Surrogate-model predictions

## KPrTe2(10-14) with a Zr5Si3(10-10) overlayer
ML-r2SCAN+rVV10 results
remark: this method failed a lab check: work of separation
work of separation: 1.4 J/m²

## SiS2(010) with a Co2FeGa(100) overlayer
ML-r2SCAN+rVV10 results
remark: this method failed a lab check: work of separation
work of separation: 1.5 J/m²

## Sn(100) with an ErSb(100) overlayer
ML-r2SCAN+rVV10 results
work of separation: 1 J/m²

## BiInO3(100) with a ZrRu(110) overlayer
ML-r2SCAN+rVV10 results
remark: this method failed a lab check: work of separation
work of separation: 3.2 J/m²

## BiOCl(001) with a Ti(10-10) overlayer
ML-r2SCAN+rVV10 results
remark: this method failed a lab check: work of separation
work of separation: 1.8 J/m²

## Ta2AlC(0001) with a W2C(111) overlayer
ML-r2SCAN+rVV10 results
work of separation: 4.9 J/m²

## P6/mmm YCu5(10-10) on P4/nmm LaSF(101)
ML-r2SCAN+rVV10 results
remark: this method failed a lab check: work of separation
work of separation: 1.4 J/m²

## Fd-3m NdMg2(110) on R-3m RbLuSe2(10-14)
ML-r2SCAN+rVV10 results
remark: this method failed a lab check: work of separation
work of separation: 0.8 J/m²

## Fm-3m Au(111) on Cmcm SrSn(111)
ML-r2SCAN+rVV10 results
work of separation: 1.9 J/m²

## CaZrO3(100) with a BP(110) overlayer
ML-r2SCAN+rVV10 results
work of separation: 1.8 J/m²

## Pm-3n Mo3Ga(111) on P63mc PbI2(0001)
ML-r2SCAN+rVV10 results
remark: this method failed a lab check: work of separation
work of separation: 1 J/m²

## PbS(110) with a FeNi3(111) overlayer
ML-r2SCAN+rVV10 results
remark: this method failed a lab check: work of separation
work of separation: 1.7 J/m²